# Estimates from a network trained on simulations for known or invented materials (not simulated directly)

With ML-r2SCAN meta-GGA, we obtain for the (1 1 0) surface of Mn2Co2Al in I4/mmm a vacuum work function of 4.64 eV. With ML-DD-r²SCANH with spin-orbit coupling, we obtain for K3TaSe4 in R-3 an estimated band gap of 3.95 eV. Calculations on Ge2H4O2SeCu in Pc with ML-r²SCAN+D4 yield a heat of formation of -0.58 eV/atom. Calculations on nitrogen substituting for sulfur (N_{S}) in Zn3Se2S in Cc with ML-HSE06 hybrid DFT (remark: further charges may be stable) yield a (−1/0) thermodynamic transition level above the valence band edge of 0.08 eV. With ML-r²SCAN with HSE06 band edges, we obtain for Ta2B on ZnS(001) (remark: this method failed a lab check) an n-SBH of 1.06 eV. With ML-r²SCAN with HSE06 band edges, we obtain for Ge(111) with an IrO2 overlayer (remark: this method failed a lab check) an n-SBH of 0.47 eV. With ML-r²SCAN and HSE06, we obtain for PdF2 in P4_2/mnm a low-frequency dielectric constant of 5.50. With ML-r2SCAN meta-GGA, we obtain for CsRbTi2Ag2Se6 in P2/c a bulk modulus K of 26.1 GPa. With ML-r2SCAN meta-GGA, we obtain for K2Pa(PO4)2 in P-3 an average electron effective mass of 13.4 m_e. Calculations on In0.375Ga0.625As/AlAs0.875P0.125 on GaP0.375Sb0.625(110) with ML-HSE06 + spin-orbit coupling (remark: this method failed a lab check) yield a conduction-band edge of AlAs0.875P0.125 above that of In0.375Ga0.625As of 0.65 eV. With ML-r²SCAN+rVV10, we obtain for SiTaOxNy glass (Si:Ta = 75:25, O:N = 29:71) (remark: a learned potential made the glass) a Young's modulus of 174 GPa. With ML-r²SCAN with HSE06 band edges, we obtain for an antimony vacancy (V_{Sb}) in Li2Cd2SbP in R3m (remark: further charges may be stable) a (0/+1) thermodynamic transition level above the valence band edge of 0.45 eV. Calculations on the (1 0 -1) surface of Th2SrBaO6 in P2_1/c with ML-r2SCAN meta-GGA yield a surface energy γ of 0.85 J m-2. With ML-r²SCAN+rVV10 with HSE06 band edges, we obtain for 1L PtTe2 contacted by ZrN(100) (remark: this method failed a lab check) an n-SBH of 0.60 eV. With ML-r²SCAN+rVV10, we obtain for NaInAl2Te4 in I422 a bulk modulus K of 27.5 GPa. Calculations on the (0001) surface of Y2Ni2Te in P-6m2 with ML-r2SCAN meta-GGA yield a surface energy γ of 0.88 J m-2.